the IrO<sub>2</sub>(110)/1L-InSe junction was studied in ML-r2SCAN+rVV10, where its work of adhesion W<sub>adh</sub> for rigid separation equals 0.6 J/m2. Sc<sub>3</sub>AsS<sub>2</sub> in No. 164 was studied in ML-DFT-r2SCAN, where its formation energy equals -1.9 eV/atom. Within ML-DFT-r2SCAN, CeMg<sub>4</sub>Mn<sub>8</sub> in No. 139 is found to have a plasma frequency of 1.9 eV. Within ML-r2SCAN with HSE06 band edges, the HfH<sub>2</sub>/GaP(110) metal-semiconductor junction (remark: this method failed a lab check) is found to have a φ<sub>Bn</sub> of 1.1 eV. Within ML-r2SCAN+rVV10, amorphous aluminum lanthanum yttrium hafnium oxynitride (La/(Al+La+Y+Hf) = 0.17, Y/(Al+La+Y+Hf) = 0.17, Hf/(Al+La+Y+Hf) = 0.08, N/(N+O) = 0.39) (remark: a learned potential made the glass) is found to have a mass per unit volume of 4.8 g/cm³. The (10-14) surface of Ra3NiMnO6 in R-3c (from the bulk band edges) was studied in ML-DFT-HSE06, where its ionization energy equals 4.4 eV. Within ML-r2SCAN+rVV10, RbTl<sub>4</sub>Cl<sub>5</sub> in No. 71 is found to have a m<sub>h</sub>* of 0.8 mₑ. Pt<sub>i</sub> diffusion in FePt<sub>3</sub> in No. 221 (path: the easiest) was studied in ML-r2SCAN on a learned potential's paths, where its activation energy for migration equals 0.6 eV. Pd3ZnAl2 in P4/mmm was studied in ML-DFT-PBEsol, where its formation energy equals -0.8 eV/atom. Within ML-DFT-PBEsol, CaMn<sub>31</sub> in No. 225 is found to have a formation energy of 0.2 eV/atom. Zn<sub>i</sub> diffusion in Zn<sub>2</sub>SnTe<sub>2</sub> in No. 194 (path: the easiest) was studied in ML-r2SCAN+rVV10 on a learned potential's paths, where its activation energy for migration equals 0.5 eV. Within ML-DFT-r2SCAN, the (110) face of Cs<sub>3</sub>Sc<sub>2</sub>NbV<sub>2</sub>O<sub>12</sub> in No. 9 is found to have an E<sub>surf</sub> of 0.6 J/m2.